# Learned estimates of DFT results for materials that may not exist

InPdSm₂ (P4/mmm) by ML-DFT-r2SCAN -> smallest intraband plasma frequency 3.84 eV